Source of all values: a machine-learned model estimating the named method's output, not calculations or measurements. Some random noise has been added.

Modelling Ag on Ge's site next to Ni on Si's site in zinc-blende SiGe (F-43m, an ordered alloy) with ML-predicted HSE06, one finds that the binding energy of the complex for neutral defects (positive = bound) is 0.5 eV.
The ML-predicted r²SCAN functional places the segregation energy per dopant atom for an interstitial Al atom at the NbAu2/Si(001) interface (remark: an idealized interface) at -2.80 eV.
Note that the ML-predicted HSE06 binding energy of the complex (> 0 is attractive) for neutral pair from neutral constituents for a Cl–C defect pair (Cl_O–C_O) in MgO (Fm-3m) is 4.55 eV.
We report the ML-predicted r²SCAN+rVV10 relaxed separation energy per unit area for Cr(110) on LiTaO3(10-10) with 8.5 S atoms per square nanometre between them (remark: this method failed a lab check: a work of adhesion's change between two substrates) as 0.3 J m⁻².
For reference, the ML-predicted r²SCAN segregation energy per atom (most stable interface position minus a position inside the semiconductor) for an interstitial Ti atom placed at the TiGe2-on-Si(111) interface (remark: an idealized interface) is -1.3 eV.
ML-predicted HSE06 puts the association energy (> 0 is attractive) for neutral pair from neutral constituents for a nearest-neighbor Taᵢ–Ca_Zr pair in baddeleyite (ZrO₂) at about 6.47 eV.
Note that the ML-predicted r²SCAN segregation energy (dopant energy at the best interface site minus that inside the semiconductor) for TiN on Si(111) with the P_Si substitutional defect at the interface (remark: an idealized interface) is -1.1 eV.
Result for Mg occupying one Si site at the junction of Re and Si(110) (remark: an idealized interface), ML-predicted r²SCAN level, interfacial segregation energy: -3.31 eV.
As for an overlayer of In(101) on CoSi2(110) with 5.0 atoms/nm² of H at the buried interface (remark: this method has passed no lab check, and failed one on pairs that react), the impurity-modified work of separation with ML-predicted r²SCAN+rVV10 comes out at about 1.3 J m⁻².
Entry for Tl(0001) on KBr(001) with 8.6 atoms of B per square nanometre trapped beneath the film (remark: not checked against measurements): ML-predicted r²SCAN interfacial work of separation = 0.15 J m⁻².
Note that the ML-predicted HSE06 binding energy (positive if they attract) (between neutral defects) for a vacancy of Zn next to N on S's site in zinc-blende ZnS (F-43m) is about 0.68 eV.
ML-predicted r²SCAN puts the film-substrate work of separation (including relaxation, with the impurity remaining on the surface where it is more stable) for CuAu(101) on MoO2(-101) with B at a dose of 3.7e14 cm^-2 trapped beneath the film (remark: not checked against measurements) at 0.82 J m⁻².
What does ML-predicted HSE06 give for the association energy (energy cost of separating the pair) for neutral pair from neutral constituents of the complex formed by Sc on the Al site and an Au interstitial defect in zinc-blende AlAs (F-43m)? 0.81 eV.
Result for the Ru(0001)/TaB(111) interface after the addition of an amount of B equivalent to 0.80 ML (remark: this method has passed no lab check, and failed one on pairs that react), ML-predicted r²SCAN+rVV10 level, relaxed adhesion energy (work per area to split the interface, minimized over which surface keeps the impurity): 5.1 J m⁻².
The work of adhesion (energy per area to part the interface into relaxed surfaces, leaving the impurity where the energy is lower) that ML-predicted r²SCAN+rVV10 assigns to Pt(001) on Re-terminated ReB2(0001) with B impurities at 8.0e14 cm⁻² between them (remark: this method has passed no lab check, and failed one on pairs that react) is 4.93 J m⁻².
Question: For Pd(001) on CdF2(111) with 1.1e15 C atoms per square centimetre between them (remark: not checked against measurements), what is the relaxed work of separation in ML-predicted r²SCAN? Answer: 0.2 J m⁻².
